Estimates, from a fitted model

# ML-estimated static dielectric constant ε_s; ML-estimated band gap [electron-volts]; ML-estimated bulk modulus [GPa]
Ir0.33P0.67 = 20.2 1.03 216
Ga0.98C0.02N [P6_3mc] = 9.9 3.38 203
Zn2W3O8 = 13.1 1.81 180
PbSn0.12Ti0.88O3 = 138 3.72 78
La2TiS3O2 = 29.8 1.62 78
Sr2AlAsO6 = 15.5 4.29 183
NbS2F = 26.5 1.42 29.9
FePdO3 [C2/c] = 18.3 0.95 192
Sr4GdB3O10 = 10.7 5.82 91
HgNiS2 = 17.7 1.03 44.3
Na6Mg2Cr3GeO16 = 7.3 2.60 55
SmGaO3 = 19.6 4.94 185
MgHfRh2O8 = 17.4 0.95 202
Cs4Pd2Ru3F24 = 5.4 1.91 16.6
SnAu3Cl13 = 4.96 2.13 11.6
PbCuO3 = 15.5 1.58 54